{"compound": "tetragonal Ag2ZnGeS4(110) surface", "space_group": "#82", "method": "an ML model of the study of adsorption in HSE06+D4 (starting from r²SCAN's structures)", "E_ads of CO (HSE06+D4) [eV]": -0.6}